Surrogate-model predictions

{"compound": "orthorhombic LiC(011) covered by cubic Nb3Al2C(100)", "method": "ML-predicted r2SCAN+rVV10", "remark": "this method failed a lab check: work of separation", "work of separation [J/m²]": 1.69}
{"compound": "trigonal GaPO4(0001) covered by tetragonal SrCu2O2(101)", "method": "ML-predicted r2SCAN+rVV10", "work of separation [J/m²]": 2.05}
{"compound": "B2 TbZn(110) covered by tetragonal Hf3Ge2(100)", "method": "ML-predicted r2SCAN+rVV10", "work of separation [J/m²]": 2.76}
{"compound": "P6/mmm ZrB2(10-11) on I4/mmm La2O2Te(103)", "method": "ML-predicted r2SCAN+rVV10", "remark": "this method failed a lab check: work of separation", "work of separation [J/m²]": 1.7}